| formula | symmetry | case | theory | remark | result |
|---|---|---|---|---|---|
| triclinic ZrAs2O7 | P-1, triclinic | - | ML-DFT-r2SCAN | without LO-TO splitting | top optical phonon 1023 cm⁻¹ |
| monoclinic CuFe2Mo3O12 | C2, monoclinic | - | ML-r2SCAN+U | - | energy of formation -1.72 eV per atom |
| tetragonal Fr2CuCl7 | I4/mmm, tetragonal | - | ML-r2SCAN+rVV10 | - | predicted band gap 0.82 eV |
| rhombohedral Sc2(HfN2)3 | R-3c, rhombohedral | (11-20) facet, from the bulk band edges | ML-DFT-r2SCAN | - | ionization potential 3.70 eV |
| amorphous Zr63Te34Ge3 oxide | - | - | ML-r2SCAN with HSE06's shift | a learned potential made the glass; this method failed a lab check | predicted Tauc gap 4.07 eV |
| Ba6SrMg2V6O24 | R-3m | - | ML-DFT-r2SCAN | - | bulk modulus 83 GPa |
| triclinic Pr5H4Br6Cl5 | P1, triclinic | - | ML-r2SCAN+rVV10 | 4f levels left out | predicted band gap 4.02 eV |
| monoclinic Ca2O3 | Cm, monoclinic | - | ML-DFT-PBEsol | - | predicted band gap 3.01 eV |